Surrogate-model predictions

## Ce(111) on ZrSi2(001) (C49 structure)
ML-predicted r2SCAN+rVV10 results
remark: this method has passed no lab check, and failed one on pairs that react
work of separation: 2.8 J/m²

## HfRu(111) (Pm3̄m)/Pm(0001) (P6₃/mmc)
ML-predicted r2SCAN+rVV10 results
work of separation: 3.49 J/m²

## Ba₂Nb₅O₉(001) (P4/mmm)/arsenic pentoxide (100) (P2₁2₁2₁)
ML-predicted r2SCAN+rVV10 results
remark: this method failed a lab check: work of separation
work of separation: 3.19 J/m²

## Fd-3m YRh2(111) on Pm-3m VRh3(110)
ML-predicted r2SCAN+rVV10 results
work of separation: 4.53 J/m²

## TbZn(110) (Pm3̄m)/calcium bromide (010) (Pnnm)
ML-predicted r2SCAN+rVV10 results
remark: this method failed a lab check: work of separation
work of separation: 0.65 J/m²

## Ta₃Al₂C(100) (P4₁32)/Sr₄P₂O(001) (I4/mmm)
ML-predicted r2SCAN+rVV10 results
remark: this method failed a lab check: work of separation
work of separation: 2.03 J/m²

## cobalt aluminide (110) on top of zirconium nitride (110)
ML-predicted r2SCAN+rVV10 results
remark: this method has passed no lab check, and failed one on pairs that react
work of separation: 3.23 J/m²

## platinum monogermanide (001) (Pnma)/Y₃Ge₄(001) (Cmcm)
ML-predicted r2SCAN+rVV10 results
work of separation: 2.04 J/m²

## Fm-3m ThN(111) on I-42d CuAlS2(110)
ML-predicted r2SCAN+rVV10 results
remark: this method failed a lab check: work of separation
work of separation: 2.07 J/m²

## PrSF(001) (P4/nmm)/YCuS₂(100) (Pnma)
ML-predicted r2SCAN+rVV10 results
work of separation: 0.78 J/m²

## nickel(111) on top of vanadium monoboride (111)
ML-predicted r2SCAN+rVV10 results
remark: this method has passed no lab check, and failed one on pairs that react
work of separation: 5 J/m²

## Ag(111) on Bi2O3(010) (bismite structure)
ML-predicted r2SCAN+rVV10 results
remark: this method failed a lab check: a work of adhesion's change between two substrates
work of separation: 0.6 J/m²

## Pm-3m CoAl(110) on R-3m KTbS2(10-14)
ML-predicted r2SCAN+rVV10 results
remark: this method failed a lab check: work of separation
work of separation: 1.34 J/m²

## NdCd(100) (Pm3̄m)/cesium zirconium chloride (111) (Fm3̄m)
ML-predicted r2SCAN+rVV10 results
remark: this method failed a lab check: work of separation
work of separation: 0.52 J/m²

## cobalt(101̄1) (P6₃/mmc)/copper(110) (Fm3̄m)
ML-predicted r2SCAN+rVV10 results
work of separation: 3.47 J/m²

## titanium hydride (101) (I4/mmm)/titanium monoboride (001) (Pnma)
ML-predicted r2SCAN+rVV10 results
work of separation: 3.26 J/m²

## zirconium ditelluride (0001) (P3̄m1)/lithium zinc nitride (100) (F4̄3m)
ML-predicted r2SCAN+rVV10 results
remark: this method failed a lab check: work of separation
work of separation: 0.65 J/m²

## lead selenide (100) (Fm3̄m)/OsAl₂(001) (I4/mmm)
ML-predicted r2SCAN+rVV10 results
work of separation: 1.44 J/m²

## magnesium sulfide (100) (Fm3̄m)/Cu₃VS₄(110) (P4̄3m)
ML-predicted r2SCAN+rVV10 results
work of separation: 0.68 J/m²

## Cmcm Pd3S(111) on P-3m1 HfS2(0001)
ML-predicted r2SCAN+rVV10 results
remark: this method failed a lab check: work of separation
work of separation: 1.09 J/m²

## Cmc21 Sr2Nb2O7(010) on R-3m BaSiF6(11-20)
ML-predicted r2SCAN+rVV10 results
work of separation: 0.42 J/m²

## I41/amd Sn(101) on P63/mmc BaAgSb(10-12)
ML-predicted r2SCAN+rVV10 results
remark: this method failed a lab check: work of separation
work of separation: 1.03 J/m²

## I4/mmm Ba4Sb2O(001) on Fm-3m CaO(100)
ML-predicted r2SCAN+rVV10 results
work of separation: 0.49 J/m²

## Nb₂B₃(010) (Cmcm)/lanthanum(0001) (P6₃/mmc)
ML-predicted r2SCAN+rVV10 results
work of separation: 2.96 J/m²